Properties predicted by machine learning for known or invented materials (not first-principles results)

formula	method	remark	ΦBn [eV]
monolayer SnS on Ti3C2Cl2	ML-r2SCAN+rVV10 with HSE06 band edges	this method failed a lab check	1.63
1L-Bi2Te3 supported on TiN(100)	ML-r2SCAN+rVV10 with HSE06 band edges	this method failed a lab check	-0.89